| Compound | Space group | Theory | Estimated electronic band gap [eV] |
|---|---|---|---|
| CdGa4As4Te | Cm | ML-r²SCAN+rVV10 | 0.59 |
| Sr4OCF2 | P2/m | ML-r2SCAN | 1.10 |
| RbLiCu3IO2 | Fdd2 | ML-r2SCAN | 1.67 |
| Mn2GeS4 | P-42m | ML-r2SCAN | 1.33 |
| ordered Ba0.4Sr0.1Ca0.5 | P4/mmm | ML-r2SCAN | 0.00 |
| YTa7B3S11 | Pm | ML-r2SCAN | 0.00 |
| CsRb3In4Si8I24 | P21 | ML-TASK | 2.35 |
| Mn-Au-Zn compound MnAuZn | R32 | ML-r2SCAN | 0.00 |